Calculated results with some random noise added

Formula  Space group  Case  Functional  Remark  Result
α-Al2O3  -  Mg on the Al sublattice directly beside Ge at a site normally held by Al  approximate HSE06  -  pair binding energy at total charge 0 0.45 eV
α-quartz SiO2  -  Sn on the Si sublattice with one H atom in an interstitial position as its nearest neighbour  approximate HSE06  -  charge-conserving binding energy for Sn_Si(0) + H_i(-1) → Sn_Si–H_i(-1) 1.96 eV
monoclinic HfO2  P21/c  nearest-neighbour configuration of a single Mg atom replacing Hf and Li at an interstitial site  approximate HSE06  the host may rearrange around Mg_Hf–Li_i(+1)  transition level above valence band (+1/-1) 0.72 eV
β-Ga2O3  -  Be on Ga's site next to Be on Ga's site  approximate HSE06  -  fixed-charge binding energy (q = -2) -0.57 eV
Y2O3  -  Ti in interstitial configuration, q = +2, bixbyite, unpaired electrons: 2  approximate HSE06  -  energy barrier for diffusion (excluding formation) (in all three dimensions) 1.97 eV
HfZrO4  Pc  nearest-neighbour configuration of the W-on-Hf substitution and F occupying one O site, an ordered alloy  approximate HSE06  -  binding energy (attraction positive) for F_O(+1) + W_Hf(-2) → F_O–W_Hf(-1) 0.61 eV
crystalline InGaZnO4, with Ga and Zn ordered in rows  -  extra, interstitial F atom beside substitutional Si on the Ga sublattice  approximate HSE06  Si_Ga–F_i(+2) can rearrange into a lower defect; Si_Ga–F_i can rearrange into a lower defect; the host may rearrange around Si_Ga–F_i(+2)  thermodynamic charge transition level (+2/+1) from the valence band -0.46 eV
bixbyite In2O3  -  complex of a magnesium atom occupying an indium site and a missing indium atom  approximate HSE06  the host may rearrange around Mg_In–v_In(+1)  transition level above valence band (+1/0) 0.28 eV
YF3  Pnma  +2 state of Be_i, orthorhombic  approximate r2SCAN  -  kinetic barrier to long-range diffusion (along [0 1 0]) 0.75 eV
fluorite CaF2  -  Al on interstitial sites [+1]  approximate HSE06  -  migration barrier (in all three dimensions) 1.3 eV
zinc-blende SiGe  -  As at a site normally held by Si and an extra H atom between lattice sites on neighbouring sites, an ordered alloy  approximate HSE06  As_Si–H_i(0) can rearrange into a lower defect; As_Si–H_i can rearrange into a lower defect  +2/0 level relative to the VBM 0.06 eV
C  Fd-3m  S on C's site next to Si on C's site  approximate HSE06  -  pair binding energy at total charge -1 0.09 eV